Output of a DFT surrogate for possibly hypothetical materials (not calculations).

With ML-DFT-r2SCAN, we obtain for a Hg2BrF3(113) slab in Cmcm a tensile surface stress averaged over directions of 0.22 N/m.

Calculations on the (001) surface of MgZn3Se4 in I-42m with ML-DFT-r2SCAN yield a tensile surface stress averaged over directions of -0.32 N/m.

With ML-DFT-r2SCAN, we obtain for a Zr6NiRu2(10-10) slab in P-62m a tensile surface stress averaged over directions of 1.40 N/m.

Calculations on a germanium antimonide(100) slab in Fm-3m with ML-r²SCAN+rVV10 yield a tensile surface stress averaged over directions of 0.60 N/m.